Neural-network predictions for real and hypothetical materials:

When the (101) surface plane of Sc$_3$RbO$_5$ (C2/m) is calculated with ML-r²SCAN+U, the surface formation energy is 0.78 J m⁻².

We ran ML-r²SCAN+D3 on amorphous Ge14Te86 (remark: a learned potential made the glass) and found that its energy of formation (E$_{form}$) is 0.09 eV per atom.

When the (001) surface of LaMgCuGe2 (Pmm2) is calculated with ML-RPBE, the adsorption energy of atomic sulfur at the GGA-RPBE level is -1.77 eV.

When Ir$_2$MgO$_6$ (P4$_2$/mnm) is calculated with ML-DFT-r2SCAN, the rigidity modulus is 99 GPa.

When the neutral Fe vacancy (V$_{\mathrm{Fe}}$) in Fe$_2$Cd$_2$Y$_7$La$_7$Te$_4$ (C2) (Fe-rich) is calculated with ML-r²SCAN+rVV10, the defect formation enthalpy ΔH$_f$ is 0.51 eV.

When In0.6875Ga0.3125As/In0.25Ga0.75As0.25Sb0.75 on InP(001) is calculated with ML-HSE06+SOC (remark: this method failed a lab check), the conduction band offset E$_c$(In$_{0.25}$Ga$_{0.75}$As$_{0.25}$Sb$_{0.75}$) − E$_c$(In$_{0.6875}$Ga$_{0.3125}$As) is 0.62 eV.

When the Te vacancy (V$_{\mathrm{Te}}$) in Sr$_2$SiTe$_2$Se$_2$ (P2$_1$/m) is calculated with ML-DFT-HSE06 (remark: further charges may be stable), the trap level E$_t$ − E$_v$ (0/1+) is 0.44 eV.

We ran ML-DFT-r2SCAN on Sc$_6$P$_2$OS$_3$ (C2/m) and found that its formation enthalpy is -2.13 eV per atom.

We ran ML-DFT-r2SCAN on Al alloyed with Te (T = 750 K) and found that its grain boundary segregation free energy is -1.07 eV.

We ran ML-DFT-r2SCAN on WTa$_3$Na$_2$K$_2$O$_{12}$ (R3m) and found that its bulk modulus K is 199 GPa.

We ran ML-r²SCAN+rVV10 on C$_{24}$H$_{20}$AlO$_4$P (I$\bar{4}$) and found that its bulk modulus K is 11.3 GPa.

We ran ML-DFT-HSE06 on GaGeSe3 (P-31m) and found that its predicted band gap is 1.37 eV.